Output of a DFT surrogate for materials that may not exist (not first-principles results)

1. ZnLuAsO [R$\bar{3}$m, #166], H at an interstitial site: an ML model of the study of a defect (r²SCAN, against HSE06's band edges) (remark: further charges may be stable) E$_{form}$ (mid-gap Fermi level, growth conditions favoring the defect) 0.53 eV
2. Al$_{14}$Ca$_{11}$O$_{32}$ [C2, #5], N dopant on an O site, in the growth that favours it most: ML-r²SCAN with HSE06 band edges (remark: further charges may be stable) energy of defect formation with the Fermi level at the gap centre 2.42 eV